According to ML-HSE06 + SOC, the junction between Al0.8125In0.1875P and GaP0.4375As0.5625 on Ge(110) (remark: this method failed a lab check) has a VBO (In0.1875Al0.8125P − GaAs0.5625P0.4375) of -0.73 eV.